formula, symmetry, case, method, remark, formation energy with the Fermi level at midgap [eV]
hexagonal TlCuBa2O4, P-6m2, "Tl vacancy (VTl), at the chemical potential limit most favorable to the defect", ML-r²SCAN with HSE06 band edges, further charges may be stable, 2.62